Estimates, from a fitted model

Columns: ML-estimated elastic stiffness constant C44 [GPa]; ML-estimated energy of formation [eV/atom]; ML-estimated thermal conductivity [W/(m K)]; ML-estimated thermal expansion coefficient [×10⁻⁶ K⁻¹]
V3N, 100 -0.73 22.0 7.8
BaCrRh, 12 -0.13 2.38 13
Ti0.8Zr0.2B1.97, 260 -1.07 94 6.8
tellurium diiodide, 11 -0.09 0.85 32
scandium tribromide, 6.5 -1.99 1.70 24
tetragonal Ti5SiC2 (I4/mcm), 120 -0.86 20.0 9
cubic FeAl2Se4 (Fd-3m), 28 -0.89 2.33 9
F2, 1.7 -0.22 2.33 44
NiBrF, 10 -1.42 4.39 18
K2I6Se, 7.7 -0.69 0.497 42
MgSn2, 15 -0.14 29.6 21
CoCuO, 31 -0.72 13.1 13
Mg0.29Fe0.71O, 69 -1.94 6.1 11
Ce2Pt2O7, 73 -2.22 5.5 7.1
Zn0.9In0.1Au, 36 -0.22 48.5 21
Er3Co29Si4P10, 100 -0.64 3.23 11
HoCrRh8, 120 -0.21 29.9 10
LuB2Ni2N, 71 -0.77 22.0 9
Ru0.84Au0.16, 130 0.10 61 7.3
Fe0.8648Be0.0752O, 53 -1.60 4.40 11
Mg0.55Ru0.45Fe2, 72 0.01 13.3 12
Y0.9Ho0.1, 25 -0.08 9.3 10
YbO3, 46 -2.34 3.10 13
Au0.98Fe0.02, 41 0.03 167 16
cubic PbMg0.5Nb0.5O3 (Pm-3m), 75 -2.23 1.85 9
Na3TlF6, 20 -2.57 2.08 30
ZnSnCl6, 10 -1.25 1.09 27
Ag0.9Au0.1, 49 -0.02 294 18
ZrC0.752Ge0.188, 140 -1.04 25.1 7.6
TbGdO2, 66 -3.20 12.1 12
tricopper silicide, 63 -0.09 84 17
GdAl3, 61 -0.45 25.6 15